At the ML-r2SCAN+rVV10 level, La2CoRuSi2 [P-4m2] shows a magnetisation of 0.038 T.
At the ML-r2SCAN level, SrRhSi3 [I4mm] shows a states at the Fermi level of 0.359 per eV per atom.